Crystal & Symmetry & Theory & K$_0$ [GPa] \\
\hline
tungsten indium boride (W$_5$InB$_{18}$) & P3m1, trigonal & ML-r²SCAN & 250 \\
PtPd$_3$Al$_{12}$ intermetallic & P4/mmm, tetragonal & ML-r²SCAN & 126 \\
lead aluminum fluoride (PbAl$_2$F$_8$) & I$\bar{4}$, tetragonal & ML-r²SCAN & 51.9 \\
BaLi7Hf3BS12 & R3m & ML-r²SCAN & 50.2 \\
MgTi$_3$Zn$_8$Pd$_8$ intermetallic & P4/mbm, tetragonal & ML-r²SCAN & 141 \\
yttrium tantalum manganese oxide (Y$_{11}$Ta$_4$MnO$_{28}$) & P1, triclinic & ML-r²SCAN & 158 \\
C$_2$N$_3$Ti$_8$ & R$\bar{3}$m, rhombohedral & ML-r²SCAN & 198 \\
FeO$_{48}$Si$_{22}$V & C2, monoclinic & ML-r²SCAN & 35.9 \\
InPd7F22 & R-3c & ML-r²SCAN & 50.2 \\
Pb$_5$S$_4$Se$_6$ & I$\bar{4}$, tetragonal & ML-r²SCAN & 28.6 \\
Al$_{10}$As$_{12}$Ca$_3$Li$_{12}$N$_6$Sc$_2$ & P$\bar{1}$, triclinic & ML-r²SCAN & 70 \\
Y$_6$PdZn$_5$ intermetallic & Cmmm, orthorhombic & ML-r²SCAN & 70 \\
HfTaInPt intermetallic & Ama2, orthorhombic & ML-r²SCAN & 170 \\
yttrium magnesium phosphide (Y$_2$Mg$_3$P$_4$) & P2$_1$/c, monoclinic & ML-r²SCAN & 74 \\
lithium rubidium fluoride (Li$_4$RbF$_5$) & R$\bar{3}$m, rhombohedral & ML-r²SCAN & 54 \\
thulium tantalum oxide (TmTa$_3$O$_9$) & C2/c, monoclinic & ML-r2SCAN+U & 115 \\